A fitted model's guesses (not simulated directly).

* orthorhombic PdYBiSe3 (No. 63): ML-r2SCAN and r2SCAN+rVV10 static dielectric constant ε0 44.3
* monoclinic NiCa16S15 (No. 10): ML-r2SCAN static dielectric constant ε0 12.8